Estimates, from a fitted model

# ML-estimated fundamental gap [eV]; ML-estimated θ_D [K]; ML-estimated fusion temperature [K]; ML-estimated room-temperature thermal conductivity [W/(cm K)]; ML-estimated ΔH_f [eV/atom]
Co3Te2WO10: 2.9, 340, 1300, 0.015, -1.47
GeS0.85O0.15: 1.7, 260, 840, 0.013, -0.44
CaTl2Ga2Se5: 1.9, 180, 1100, 0.0051, -0.93
Ca2MgP2: 2.1, 410, 1600, 0.030, -1.21
Pr4P3O4: 1.2, 330, 2000, 0.034, -2.75
Sb2Se2.9S0.1: 1.2, 170, 840, 0.008, -0.26
AgSbFeS3: 1.1, 210, 940, 0.0064, -0.37
TbEuSeSO: 1.4, 250, 1800, 0.021, -2.75
In4SnS7: 2.0, 230, 1100, 0.011, -0.67
Sr5Ta3S6O7: 2.4, 290, 1600, 0.015, -2.65
Na2Ce3In3S10: 2.2, 260, 1400, 0.012, -1.62
CsNa3Sn0.96Ba0.04O4: 3.5, 300, 1200, 0.014, -1.83
Hg0.8Zn0.2Se: 0.40, 160, 1100, 0.009, -0.33
EuGeAg2Se4: 1.8, 170, 1100, 0.0056, -0.79
Cs7Li3CaIn3Br21: 4.0, 140, 830, 0.0040, -1.79
Ga1.95Al0.05Se3: 2.3, 240, 1300, 0.017, -0.85
Tl0.4Cu2Ag1.6SnS4 (space group Ibam, orthorhombic): 1.2, 220, 950, 0.0050, -0.34
Sb2Se0.8S2.2: 1.5, 200, 810, 0.010, -0.28
TeAsI: 1.3, 150, 620, 0.013, -0.11
RbSb3In2S8 (space group Pna21, orthorhombic): 2.0, 200, 910, 0.0071, -0.58
ZrW1.8Mo0.2O8: 3.8, 330, 1700, 0.038, -2.58
CaTe2: 1.3, 220, 1400, 0.017, -1.22
Ho0.045Ag0.65Bi0.405F2: 3.8, 200, 760, 0.0044, -1.98
CuIn0.87Al0.13Se2: 1.1, 230, 1200, 0.030, -0.55
Pr2Ru1.9Ir0.1O7: 0.27, 450, 1900, 0.034, -2.41
La3InGe0.15Hf0.35S7: 2.3, 280, 1600, 0.009, -1.96
Li1.6Na0.4In2GeSe6: 2.4, 200, 980, 0.013, -0.79
Ga1.92Sb0.08Te3H6O12: 4.3, 320, 790, 0.015, -1.31
In2Cu2SnS6: 1.3, 260, 1100, 0.016, -0.58
Ba2InBiTe5: 1.2, 160, 1100, 0.0047, -1.07
BaNaO11RbSc6: 4.9, 500, 2000, 0.023, -3.48
RbTa3Te2Pd2S14: 1.4, 190, 970, 0.016, -0.69